Values estimated by a neural network for materials that may not exist:

ML-DFT (r2SCAN) gives a-Al2O3 with a Pt3Hf metal gate, with 4.5 O/nm² at the interface (remark: a learned potential made the glass) an unrelaxed interfacial separation energy per unit area of 3.16 J/m2.